ML estimates for materials that may not exist

[ML-r2SCAN meta-GGA] Nb4SnB2P (space group #187), neutral phosphorus vacancy, P-rich: ΔE_f = 3.38 eV
[ML-HSE06 hybrid DFT] MnNi2Ge3O9 (space group P21), neutral O vacancy, O-rich: ΔE_f = 3.38 eV
[ML-r2SCAN meta-GGA] Fe2PdAl2B2 (space group #65), neutral aluminum vacancy, Al-rich: ΔE_f = 1.95 eV
[ML-r²SCAN+U] SrV4O10 (space group #8), neutral strontium vacancy, Sr-rich: ΔE_f = 7.24 eV
[ML-r²SCAN+rVV10] CdAlSiAs3 (space group P31), neutral As vacancy, As-rich: ΔE_f = 2.77 eV
[ML-r²SCAN+U] MgTlF5 (space group #14), neutral fluorine vacancy, F-rich: ΔE_f = 3.05 eV
[ML-r2SCAN meta-GGA] W8Rh8O27 (space group R3m), neutral O vacancy, O-rich: ΔE_f = 3.72 eV
[ML-r2SCAN meta-GGA] MnFe2 (space group Cm), neutral Mn vacancy, Mn-rich: ΔE_f = 1.65 eV